Machine-learning estimates, not calculations

LaS(100) [Fm-3m]/MoN(10-10) [P6_3mc] by ML-predicted r2SCAN+rVV10 -> work of separation 2.08 J/m²